Approximate values: calculated results with some random noise added.

This section concerns Sb in Ir at 750 K, whose grain-boundary segregation free energy ΔG_seg in approximate DFT-r2SCAN is about -0.92 eV.
The value we adopt for the approximate DFT-r2SCAN grain-boundary segregation free energy ΔG_seg of titanium in silver at 450 K is about -0.10 eV.
For a system consisting of lead in cobalt at 500 K, the approximate DFT-r2SCAN grain-boundary segregation free energy ΔG_seg is about -0.88 eV.
For the grain-boundary segregation free energy ΔG_seg of Co in Pt at 850 K, approximate DFT-r2SCAN yields 0.3 eV.
The approximate DFT-r2SCAN functional places the grain-boundary segregation free energy ΔG_seg for O in Pd at 750 K at -0.8 eV.
Estimated grain-boundary segregation free energy ΔG_seg for Br in W at 900 K (approximate DFT-r2SCAN): -2.1 eV.
Applied to yttrium in rhodium at 850 K, approximate DFT-r2SCAN gives the grain-boundary segregation free energy ΔG_seg as -1.46 eV.
